Surrogate-model predictions

ML-r²SCAN+rVV10 predicts that mullite-type Bi$_{2}$Al$_{4}$O$_{9}$(010) covered by orthorhombic ZrGeTe$_{4}$(010) has a work of separation W$_{sep}$ of 0.19 J m⁻².
ML-r²SCAN+rVV10 gives orthorhombic Na$_{3}$AgO$_{2}$(110) covered by monoclinic Ni$_{3}$Sn$_{4}$(100) (remark: this method failed a lab check: work of separation) a work of separation W$_{sep}$ of 1.21 J m⁻².
ML-r²SCAN+rVV10 gives cubic MgAl$_{2}$O$_{4}$(110) covered by monoclinic Pd$_{7}$Se$_{2}$(001) (remark: this method failed a lab check: work of separation) a work of separation W$_{sep}$ of 1.12 J m⁻².
ML-r²SCAN+rVV10 predicts that a film of Ba(110) on Ta-terminated tungsten carbide-structured TaN(0001) (remark: this method has passed no lab check, and failed one on pairs that react) has a work of separation W$_{sep}$ of 2.17 J m⁻².
ML-r²SCAN+rVV10 predicts that I4/mmm Pt2Si(101) on R-3m KDyS2(0001) (remark: this method failed a lab check: work of separation) has a work of separation W$_{sep}$ of 0.51 J m⁻².
ML-r²SCAN+rVV10 gives cubic CdTe(111)A covered by C15 PrPt$_{2}$(111) (remark: this method failed a lab check: work of separation) a work of separation W$_{sep}$ of 1.74 J m⁻².
ML-r²SCAN+rVV10 predicts that Ca(001) on Y2Si2O7(111) (thortveitite structure) (remark: this method failed a lab check: a work of adhesion's change between two substrates) has a work of separation W$_{sep}$ of 1.2 J m⁻².
ML-r²SCAN+rVV10 gives Be(0001) on Ta2C(01−11) (anti-CdI2 structure) (remark: this method has passed no lab check, and failed one on pairs that react) a work of separation W$_{sep}$ of 3.69 J m⁻².
ML-r²SCAN+rVV10 gives I41md NbAs(101) on I41/amd MoB(001) a work of separation W$_{sep}$ of 3.22 J m⁻².
ML-r²SCAN+rVV10 gives orthorhombic NbB(001) covered by CaF2-type NiSi$_{2}$(110) a work of separation W$_{sep}$ of 3.29 J m⁻².
ML-r²SCAN+rVV10 predicts that P63/mcm Y5Si3(0001) on R-3m GaGeTe(0001) (remark: this method failed a lab check: work of separation) has a work of separation W$_{sep}$ of 1.24 J m⁻².
ML-r²SCAN+rVV10 gives P42/mnm RuO2(100) on Pnma Fe3C(010) a work of separation W$_{sep}$ of 4.62 J m⁻².
ML-r²SCAN+rVV10 gives rhombohedral SrCN$_{2}$(01$\bar{1}$2) covered by orthorhombic RuSb$_{2}$(110) a work of separation W$_{sep}$ of 0.4 J m⁻².
ML-r²SCAN+rVV10 predicts that rhombohedral Sr$_{2}$NI(10$\bar{1}$1) covered by rhombohedral RbHoSe$_{2}$(10$\bar{1}$1) has a work of separation W$_{sep}$ of 0.75 J m⁻².
ML-r²SCAN+rVV10 predicts that CsCl-type TbMg(100) covered by B2 TbZn(100) has a work of separation W$_{sep}$ of 2.46 J m⁻².
ML-r²SCAN+rVV10 predicts that a film of V(110) on Sc$_{2}$Si$_{2}$O$_{7}$(110) (remark: this method failed a lab check: a work of adhesion's change between two substrates) has a work of separation W$_{sep}$ of 1.71 J m⁻².
ML-r²SCAN+rVV10 gives Pt3Sn(111) on VSi-ended V3Si(001) (A15 structure) (remark: this method has passed no lab check, and failed one on pairs that react) a work of separation W$_{sep}$ of 4.02 J m⁻².
ML-r²SCAN+rVV10 predicts that trigonal PtSe$_{2}$(0001) covered by orthorhombic NiSi(011) has a work of separation W$_{sep}$ of 1.01 J m⁻².
ML-r²SCAN+rVV10 predicts that scheelite-type CaWO$_{4}$(001) covered by orthorhombic Na$_{3}$AgO$_{2}$(001) has a work of separation W$_{sep}$ of 0.62 J m⁻².
ML-r²SCAN+rVV10 gives orthorhombic TiSi(001) covered by cubic LaZn(110) a work of separation W$_{sep}$ of 2.33 J m⁻².
ML-r²SCAN+rVV10 predicts that tetragonal Zr$_{2}$Ni(211) covered by cubic TiIr$_{3}$(100) has a work of separation W$_{sep}$ of 5.56 J m⁻².
ML-r²SCAN+rVV10 predicts that Fd-3m ZrMo2(111) on P4/mmm TaRu(110) has a work of separation W$_{sep}$ of 5.47 J m⁻².
ML-r²SCAN+rVV10 gives orthorhombic PtGe(011) covered by orthorhombic Y$_{4}$C$_{5}$(100) a work of separation W$_{sep}$ of 2.27 J m⁻².
ML-r²SCAN+rVV10 gives Fm-3m NiSi2(110) on P42/m PdS(101) (remark: this method failed a lab check: work of separation) a work of separation W$_{sep}$ of 1.75 J m⁻².
ML-r²SCAN+rVV10 predicts that SiO$_{2}$(001) (I$\bar{4}$2d) covered by cubic Laves phase MgCu$_{2}$(100) (remark: this method failed a lab check: work of separation) has a work of separation W$_{sep}$ of 3.08 J m⁻².
ML-r²SCAN+rVV10 predicts that β-Co(110) covered by AlB2-type YbSi$_{2}$(11$\bar{2}$0) has a work of separation W$_{sep}$ of 3.01 J m⁻².
ML-r²SCAN+rVV10 gives a film of CuAu(101) on SnO$_{2}$(100) (remark: this method failed a lab check: a work of adhesion's change between two substrates) a work of separation W$_{sep}$ of 0.89 J m⁻².
ML-r²SCAN+rVV10 gives Fm-3m RbBr(110) on Cmc21 HfGeTe4(010) a work of separation W$_{sep}$ of 0.18 J m⁻².
ML-r²SCAN+rVV10 gives rhombohedral Bi$_{2}$GeTe$_{4}$(0001) covered by tetragonal TiAl(001) (remark: this method failed a lab check: work of separation) a work of separation W$_{sep}$ of 2.55 J m⁻².
ML-r²SCAN+rVV10 gives cubic YPd$_{3}$(110) covered by hexagonal Sc$_{5}$Si$_{3}$(10$\bar{1}$0) a work of separation W$_{sep}$ of 3.91 J m⁻².
ML-r²SCAN+rVV10 gives a film of Pb(111) on RhSi(110) (remark: this method has passed no lab check, and failed one on pairs that react) a work of separation W$_{sep}$ of 1.34 J m⁻².
ML-r²SCAN+rVV10 gives orthorhombic Sb$_{2}$S$_{3}$(100) covered by β-Co(100) (remark: this method failed a lab check: work of separation) a work of separation W$_{sep}$ of 2.2 J m⁻².